Surrogate-model predictions for real and hypothetical materials (not first-principles results).

formula & functional & remark & Ec − EF at the interface [eV] \\
\hline
YH2(110) [Fm-3m]/SrMg2Bi2(0001) [P-3m1] Schottky contact & ML-r2SCAN+rVV10 with HSE06 band edges & this method failed a lab check & 0.2 \\
PtAl(111) [P213]/AlN(10-10) [P63mc] Schottky contact, lattice match 2 & ML-r2SCAN+rVV10 with HSE06 band edges & this method failed a lab check & 3.1 \\
LaMg(110) [Pm-3m]/Gd2O3(110) [Ia-3] Schottky contact & ML-r2SCAN+rVV10 with HSE06 band edges & this method failed a lab check; 4f levels left out & 0.9 \\
R32 Ni3Se2(10-11) on P21/c HfO2(10-1) & ML-r2SCAN+rVV10 with HSE06 band edges & this method failed a lab check & 2.5 \\